formula; symmetry; functional; density of states at the Fermi energy [per eV per atom]
Au4In3Np2NaSe8; P4mm; ML-r2SCAN+rVV10; 0.158